Using InCoSe2? Its ML-estimated volume per atom is 22.8 Å³.
The ML-estimated average volume per atom of H₁₂N₆O₁₄P₂Zn is 10.26 Å³/atom.
Specification: ML-estimated volume per atom of Ba₆O₅P₄S₁₁, 23 Å³/atom
Regarding Ba2Co2As4Rh2O (I4/mmm), its ML-estimated mean atomic volume is 19.28 Å³.
% rhombohedral Zn₀.₉₆Co₀.₀₄Cl₂ (No. 166): ML-estimated mean atomic volume = 21.2 Å³
For the model, H₆N₂OS₂Sb₃Te₁₄ gets an ML-estimated volume per atom of 23.0 Å³.
Cu2NiN2O6 has an ML-estimated mean atomic volume of approximately 11.82 Å^3.
Summary
AsF3
ML-estimated atomic volume: 16.6 Å³
K₅P₂H₁₃C₄O₁₆ (ML-estimated volume per atom: 11.49 Å³)
Fe₅O₁₂Sm₃; ML-estimated volume per atom; 13.23 Å³ per atom
Likewise, Cu₀.₆₅Al₀.₆₁₅Ge₀.₁₅Sn₀.₂₂₅S₂ possesses an ML-estimated volume per atom of 20.2 Å³.
At room temperature, B₃BrFe₅O₉ has an ML-estimated mean atomic volume of 11.5 Å³.